Machine-learning estimates, not calculations

a film of tetragonal titanium diantimonide (101) on tetragonal silver aluminum sulfide (110) was studied in ML-predicted r2SCAN+rVV10 (remark: this method failed a lab check: work of separation), where its work of separation W_sep equals 0.9 J m-2. Imma BaAg2(011) on Pbcn Mo2C(101) was studied in ML-predicted r2SCAN+rVV10, where its work of separation W_sep equals 2 J m-2. a film of L10 NbIr(100) on rhombohedral aluminum fluoride (11-20) was studied in ML-predicted r2SCAN+rVV10 (remark: this method failed a lab check: work of separation), where its work of separation W_sep equals 1 J m-2. a film of titanium disilicide (111) [Fddd] on β-ZrMo2O8(20-1) was studied in ML-predicted r2SCAN+rVV10 (remark: this method failed a lab check: work of separation), where its work of separation W_sep equals 0.9 J m-2. Within ML-predicted r2SCAN+rVV10, a film of cubic praseodymium hexaboride (111) on trigonal tin disulfide (0001) (remark: this method failed a lab check: work of separation) is found to have a work of separation W_sep of 0.5 J m-2. a film of rhombohedral nickel carbide (01-12) on cubic PdCu3(110) was studied in ML-predicted r2SCAN+rVV10, where its work of separation W_sep equals 3.9 J m-2. a film of hexagonal nickel nitride (0001) on rhombohedral bismuth(01-15) was studied in ML-predicted r2SCAN+rVV10, where its work of separation W_sep equals 2 J m-2. Within ML-predicted r2SCAN+rVV10, Cmce P(010) on Fm-3m MgSe(100) is found to have a work of separation W_sep of 0.3 J m-2. Within ML-predicted r2SCAN+rVV10, I-42d MgSiAs2(101) on P63/mmc InGaO3(11-20) is found to have a work of separation W_sep of 1.4 J m-2. Within ML-predicted r2SCAN+rVV10, a film of L21 Co2MnAl(111) on L21 Co2FeAl(111) is found to have a work of separation W_sep of 6.4 J m-2. a film of tetragonal BaNb7O9(001) on rhombohedral copper aluminum oxide (01-12) was studied in ML-predicted r2SCAN+rVV10 (remark: this method failed a lab check: work of separation), where its work of separation W_sep equals 1.2 J m-2. P63/mmc Sr(10-11) on I4/mcm CuAl2(110) was studied in ML-predicted r2SCAN+rVV10, where its work of separation W_sep equals 1.8 J m-2. Within ML-predicted r2SCAN+rVV10, a film of tetragonal niobium phosphide (001) on tetragonal TaMoN(001) is found to have a work of separation W_sep of 2.7 J m-2. a film of CsCl-type YbIn(111) on cubic PtSn2(111) was studied in ML-predicted r2SCAN+rVV10, where its work of separation W_sep equals 1.7 J m-2. Within ML-predicted r2SCAN+rVV10, iron(110)/titanium disilicide (010) (C49 type) (remark: this method has passed no lab check, and failed one on pairs that react) is found to have a work of separation W_sep of 3.9 J m-2. Within ML-predicted r2SCAN+rVV10, a film of pyrite-type palladium diarsenide (100) on tetragonal barium orthostannate (001) (remark: this method failed a lab check: work of separation) is found to have a work of separation W_sep of 0.8 J m-2. Within ML-predicted r2SCAN+rVV10, Cmce Ga(100) on P63/mmc Ru(10-10) is found to have a work of separation W_sep of 3.7 J m-2. Within ML-predicted r2SCAN+rVV10, rhodium(001)/Mo-terminated rhombohedral MoB2-type molybdenum diboride (0001) (remark: this method has passed no lab check, and failed one on pairs that react) is found to have a work of separation W_sep of 6.1 J m-2. a film of fcc copper(110) on post-perovskite CaPtO3(010) was studied in ML-predicted r2SCAN+rVV10 (remark: this method failed a lab check: work of separation), where its work of separation W_sep equals 3.1 J m-2. Within ML-predicted r2SCAN+rVV10, Fm-3m Ag(111) on Pnma Ca3AsN(110) (remark: this method failed a lab check: work of separation) is found to have a work of separation W_sep of 1 J m-2. a film of bcc sodium(100) on cubic strontium chloride (110) was studied in ML-predicted r2SCAN+rVV10 (remark: this method failed a lab check: work of separation), where its work of separation W_sep equals 0.3 J m-2. a film of orthorhombic scandium monosilicide (001) on pyrite-type palladium diarsenide (110) was studied in ML-predicted r2SCAN+rVV10, where its work of separation W_sep equals 1.9 J m-2. lead(111)/anti-CdI2-type diniobium carbide (0001) was studied in ML-predicted r2SCAN+rVV10 (remark: this method has passed no lab check, and failed one on pairs that react), where its work of separation W_sep equals 2.7 J m-2. a film of cubic HfPdSn(100) on half-Heusler DyNiSb(100) was studied in ML-predicted r2SCAN+rVV10, where its work of separation W_sep equals 3.1 J m-2.